crystal	functional	remark	work of separation [J/m²]
cubic platinum diphosphide (100)/cubic LiZn (100) stack	ML-r²SCAN+rVV10	this method failed a lab check	2.19
bcc molybdenum (110)/monoclinic Lu2WO6 (001) stack, fit 4	ML-r²SCAN+rVV10	this method failed a lab check	2.30
cubic scandium trialuminide (100)/monoclinic zinc pyrovanadate (110) stack	ML-r²SCAN+rVV10	this method failed a lab check	2.07
Pm-3m YAg(110) on Fm-3m Au(111)	ML-r²SCAN+rVV10	this method failed a lab check	2.94
cubic silicon (110)/β-BeO2H2 (101) stack, fit 2	ML-r²SCAN+rVV10	this method failed a lab check	0.87
tetragonal BaNb4O6 (001)/orthorhombic calcium sulfate (100) stack	ML-r²SCAN+rVV10	this method failed a lab check	0.56
P42/nmc ZrO2(001) on Pm-3n W(110)	ML-r²SCAN+rVV10	this method failed a lab check	2.72
titanium dioxide (101) (I4_1/amd)/orthorhombic silver selenate (111) stack	ML-r²SCAN+rVV10	this method failed a lab check	0.85